Estimates for ideal, clean interfaces

Ta2C (01-11)/tetragonal PbTiO3 (100) interface by estimated r2SCAN+rVV10 (remark: this method failed a lab check: work of separation) -> work of separation 2.41 J/m^2
GdTaO4 (001)/FeAs2 (010) interface by estimated r2SCAN+rVV10 -> work of separation 0.95 J/m^2